Estimated by a model fitted to DFT

bulk 2H-MoS2, Cl occupying one S site and a single O interstitial side by side by surrogate HSE06 => neutral-state association energy 0.15 eV
3C-SiC (F-43m), first-neighbour pair formed by Zn substituting for C and N at a site normally held by C by surrogate HSE06 => reaction energy gain for N_C(+1) + Zn_C(-1) → N_C–Zn_C(0) 0.89 eV